Crystal; Symmetry; Case; Theory; Remark; Result
Fe7SrO8; P2_1, monoclinic; -; ML-r2SCAN+U; -; largest local moment 3.4 μ_B
TeO2 (110) on top of KLaO2 (10-14), fit 2; -; -; ML-r2SCAN+rVV10; -; potential step due to the interface dipole 1.3 eV
α-VLi7N4; -; -; ML-r²SCAN; -; band gap Eg neglecting spin-orbit coupling (r2SCAN) 2.7 eV
SnNiSe2F; P-1, triclinic; -; ML-r²SCAN; -; T_Debye 227 K
Ti16.6Ba10.2Nb8.5O64.7 glass; -; -; ML-r2SCAN with HSE06's shift; "a learned potential made the glass; this method failed a lab check"; index of refraction at 633 nm 2.09
P-3m1 Sb2Te(0001) on F-43m GaP(111)B; -; -; ML-r2SCAN+rVV10; -; minimum interfacial distance 2.6 angstrom
LaAl2Sb3; Cc; Sb on Al's site; ML-HSE06; further charges may be stable; charge-state transition level (−1/0) under the CBM 0.1 eV
Cr2Nb2C3; R-3m, rhombohedral; -; ML-r²SCAN; -; vm 4.8 km s⁻¹
Ba5MgTe6; C2/m; -; ML-r2SCAN + spin-orbit coupling; -; r2SCAN band gap with spin-orbit coupling 1.7 eV
Al2CaSi2O8; P-3, trigonal; (0001) facet; ML-r²SCAN; -; predicted band gap at the surface 4.7 eV
Ac2PH2Br; P-3m1; -; ML-r²SCAN; -; crystallographic density Dx 7.0 g cm⁻³
MnO2H2; P2_12_12_1, orthorhombic; evaluated at temperature T = 300 K; ML-r²SCAN; -; median phonon lifetime (heat-carrying modes) 9 ps
ScCo2Al; Fm-3m; -; ML-r²SCAN; -; daylight transmission at 10 nm thickness 26 %
Ba4UTi3Co2As2O20; Pmm2; -; ML-r2SCAN+U; -; effective mass of electrons along the crystallographic c axis 14 mₑ
InSi3Se6; P2_1/m, monoclinic; -; ML-r2SCAN+rVV10; -; crystallographic density Dx 4.4 g cm⁻³
H8C7N2O4; P6_3cm, hexagonal; -; ML-r²SCAN; -; e⁻ polaron eff. mass 11 mₑ
NiCuGeO4; Imma, orthorhombic; -; ML-r2SCAN+U; -; C12 115 GPa
ordered CsSe0.5S0.5; P31m, trigonal; -; ML-r2SCAN + spin-orbit coupling; -; linear spin-splitting coefficient of the conduction band 0.077 eV Å
Sc5C; R-3m, rhombohedral; -; ML-r²SCAN; -; crystallographic density Dx 3.1 g cm⁻³
Sr5As2O2; Ima2; -; ML-r2SCAN+rVV10 shifted to the HSE06 gap; -; long-wavelength birefringence 0.07
Pm-3m ZrRh3(110) on P63mc GaN(11-20); -; -; ML-r2SCAN+rVV10; -; minimum interfacial distance 2.0 angstrom
K2SiO3; Cmc2_1, orthorhombic; evaluated at temperature T = 300 K; ML-r²SCAN; -; lattice contribution to the thermal diffusivity 1.0 mm²/s
KNH2SO3; Pbcm, orthorhombic; -; ML-r²SCAN; -; phonon cutoff frequency 3536 cm⁻¹
Zr6Rb4K2As3; P4/mmm, tetragonal; -; ML-r2SCAN+rVV10; -; ⟨ε2^inter⟩ (800–2500 nm) 12